Within ML-r2SCAN+rVV10, an orthorhombic CoAsS(010)/orthorhombic Ca2Ge(011) stack (remark: this method failed a lab check) is found to have a W_sep of 1.6 J m-2.